{"compound": "amorphous In22Nb16Sb16Se46", "method": "ML-r²SCAN+rVV10", "remark": "a learned potential made the glass", "formation energy E_f [eV atom⁻¹]": -0.43}